Rough figures, taken from calculations and perturbed at random

compound	symmetry	case	theory	remark	binding energy (positive if they attract) (Fermi level at the conduction band's bottom) [eV]
HfO2	Pca21, no. 29	O_i-O_i associate	approximate HSE06	O_i–O_i(-4) may not be converged	0.8